Output of a DFT surrogate for known or invented materials (not first-principles results).

compound	functional	remark	estimated Tauc optical gap [eV]
a-Ge-Si-Sr-O (cation ratio Ge:Si:Sr = 69:21:10)	ML-r²SCAN with HSE06's shift	a learned potential made the glass; this method failed a lab check	4.83
a-Si-Al-O (cation ratio Si:Al = 58:42)	ML-r²SCAN with HSE06's shift	a learned potential made the glass; this method failed a lab check	6.40
a-Ti-Ba-La-Si-O (cation ratio Ti:Ba:La:Si = 59:16:14:11)	ML-r²SCAN with HSE06's shift	a learned potential made the glass; this method failed a lab check	4.37
amorphous Zr37Ge34Hf29 oxide	ML-r²SCAN with HSE06's shift	a learned potential made the glass; this method failed a lab check	5.23
amorphous Ta79Al21 oxide	ML-r²SCAN with HSE06's shift	a learned potential made the glass; this method failed a lab check	4.75
amorphous Si64Al21Y15 oxynitride with 50% N	ML-r²SCAN with HSE06's shift	a learned potential made the glass; this method failed a lab check	4.75
a-Al-Ge-Hf-O (cation ratio Al:Ge:Hf = 48:44:8)	ML-r²SCAN with HSE06's shift	a learned potential made the glass; this method failed a lab check	4.76
amorphous In/W-doped SnO2 (6 cation % In and 3 cation % W)	ML-r²SCAN with HSE06's shift	a learned potential made the glass; this method failed a lab check	2.36
amorphous Ge27Te47Se26	ML-r²SCAN with HSE06's shift	a learned potential made the glass; this method failed a lab check	0.82
a-Ca-Zn-Si-O (cation ratio Ca:Zn:Si = 48:39:13)	ML-r²SCAN with HSE06's shift	a learned potential made the glass; this method failed a lab check	3.68
a-Si-Na-Ba-O (cation ratio Si:Na:Ba = 69:23:8)	ML-r²SCAN with HSE06's shift	a learned potential made the glass; this method failed a lab check	6.10
amorphous Al/Y-doped HfO2 (11 cation % Al and 11 cation % Y)	ML-r²SCAN with HSE06's shift	a learned potential made the glass; this method failed a lab check	5.53
amorphous P/B/Sr-doped SiO2 (8 cation % P, 8 cation % B and 6 cation % Sr)	ML-r²SCAN with HSE06's shift	a learned potential made the glass; this method failed a lab check	7.40
amorphous Hf71Y11Zr11Si7 oxynitride with 16% N	ML-r²SCAN with HSE06's shift	a learned potential made the glass; this method failed a lab check	4.09
amorphous germanium-arsenic-tellurium-selenium (17 at.% Ge, 23 at.% As, 36 at.% Te and 24 at.% Se)	ML-r²SCAN with HSE06's shift	a learned potential made the glass; this method failed a lab check	0.92
a-Si-Ba-P-O (cation ratio Si:Ba:P = 57:32:11)	ML-r²SCAN with HSE06's shift	a learned potential made the glass; this method failed a lab check	6.44
amorphous K-doped SiO2 (16 cation % K)	ML-r²SCAN with HSE06's shift	a learned potential made the glass; this method failed a lab check	6.91
amorphous gallium-arsenic-tellurium (39 at.% Ga, 5 at.% As and 56 at.% Te)	ML-r²SCAN with HSE06's shift	a learned potential made the glass; this method failed a lab check	0.97
amorphous Sn69Ti19Zn12 oxide	ML-r²SCAN with HSE06's shift	a learned potential made the glass; this method failed a lab check	3.00
amorphous Sb14Ge16Se41S29	ML-r²SCAN with HSE06's shift	a learned potential made the glass; this method failed a lab check	1.85
amorphous yttrium aluminum oxynitride (Y0.75Al0.25O0.879N0.414)	ML-r²SCAN with HSE06's shift	a learned potential made the glass; this method failed a lab check	3.55
a-Al-Mg-Hf-Sr-O (cation ratio Al:Mg:Hf:Sr = 64:15:11:10)	ML-r²SCAN with HSE06's shift	a learned potential made the glass; this method failed a lab check	5.64
a-Al29.6Sc12.1O49.5N8.7	ML-r²SCAN with HSE06's shift	a learned potential made the glass; this method failed a lab check	4.85
a-(La0.41Al0.33Ga0.26)2O3	ML-r²SCAN with HSE06's shift	a learned potential made the glass; this method failed a lab check	5.22
amorphous Al55Sn45 oxynitride with 18% N	ML-r²SCAN with HSE06's shift	a learned potential made the glass; this method failed a lab check	3.00
a-Nb-Na-P-B-O (cation ratio Nb:Na:P:B = 47:24:16:13)	ML-r²SCAN with HSE06's shift	a learned potential made the glass; this method failed a lab check	4.36
a-(Si0.96Ge0.04)O2	ML-r²SCAN with HSE06's shift	a learned potential made the glass; this method failed a lab check	7.11
amorphous Sb39Zr39Ti22 oxide	ML-r²SCAN with HSE06's shift	a learned potential made the glass; this method failed a lab check	4.12
amorphous Ge47Sb33S20	ML-r²SCAN with HSE06's shift	a learned potential made the glass; this method failed a lab check	0.27
a-(Hf0.55Ti0.33Zr0.12)O2	ML-r²SCAN with HSE06's shift	a learned potential made the glass; this method failed a lab check	4.30
amorphous Ge62Zr38 oxide	ML-r²SCAN with HSE06's shift	a learned potential made the glass; this method failed a lab check	5.11
a-Hf35.7Sr2.7O36.3N25.2	ML-r²SCAN with HSE06's shift	a learned potential made the glass; this method failed a lab check	3.40